* CN4Y3Zr7 (110) surface (space group I-42m, #121): ML-r2SCAN meta-GGA adsorption energy of F by r2SCAN -3.3 eV
* BaPt3Zn2 (0001) surface (space group P-31m, #162): an ML model of the study of adsorption in HSE06 (starting from r2SCAN's structures) adsorption energy of S by HSE06 -1.7 eV